Estimated by a model fitted to DFT

| Formula | Method | Remark | W_sep [J/m^2] |
|---|---|---|---|
| Ga(010)/K-terminated KMgF3(001) interface | ML-r²SCAN+rVV10 | this method failed a lab check: a work of adhesion's change between two substrates | 0.3 |